Estimates, from a fitted model

For each compound: ML-estimated Debye temperature [K]; ML-estimated polycrystalline bulk modulus [gigapascals]
LuNi0.1Pd0.9Bi is 200 100
Lu1.98Tb0.02Co3Si5 is 440 160
CBr (space group Pnnm) is 170 12
CuIr2Te3.9S0.1 is 160 80
Sr8Ga5.83Si40.17 is 420 77
Cs3Bi7Te12 is 140 24
Ba0.782La0.068Ir4As12 (space group Im-3) is 310 140
EuCa2Sb2 (space group P4/nmm) is 220 36
Y0.98Sm0.02PO4 is 560 140
La2RhGe3 is 290 90
Ga1.6Al0.4Ru is 450 180
Mn5AlSi2 is 560 150
Lu0.99Tb0.01Ni0.68Si3.13 is 470 120
SrPd3 is 250 100
EuMnAlPt4Au is 220 160
Ni2YGeAs is 340 120
ZrPNi is 450 170
Sr2CuTe0.59W0.41O6 is 400 130
SrAl0.92Ga0.08Ge is 260 50
Ba3Rh2TaO9 (space group R3m) is 350 130
Nb20.34Ce0.06Ru5.7Ge3.9 is 410 220
La0.35Sr0.65Fe0.75Ni0.25O3 is 470 140
Ca4ErPSb4Zn2 is 260 49
Se2Ga3B is 300 62
Li2CsCe3Cl12 is 210 28
Ba2Cr2As2OF2 is 270 64
Nd3S4Pt7 is 210 140
AgEuSe2 is 190 56
As11Pt3 is 330 150
KCSP is 200 15
Ag4P is 190 80
B6Br6LiO8S4 is 210 14